Surrogate-model predictions

{"formula": "orthorhombic Si2N2O", "case": "Cu_i-F_i complex", "xc": "ML-HSE06", "remark": "shallow levels aren't counted", "+1/0 thermodynamic level below the CBM [eV]": 5.23}